Estimated by a model fitted to DFT

| formula | theory | work of separation [J/m²] |
|---|---|---|
| P-4m2 InGaAs2(100) [zincblende (110)] on Fm-3m LiH(100) | ML-r2SCAN+rVV10 | 0.35 |
| hexagonal Tl(10-10) covered by tetragonal NbPd3(112) | ML-r2SCAN+rVV10 | 1.96 |
| C2/m Hf2Te(001) on P63/mmc MnAs(10-10) | ML-r2SCAN+rVV10 | 1.06 |
| monoclinic Cu6Sn5(001) covered by tetragonal WSi2(101) | ML-r2SCAN+rVV10 | 2.26 |